ML-HSE06 + SOC predicts that In0.1875Al0.8125As0.9375Sb0.0625/Al0.375Ga0.625As0.375Sb0.625 on InAs0.4375P0.5625(001) (remark: this method failed a lab check) has a valence-band edge of the first layer above that of the second layer of -0.5 eV.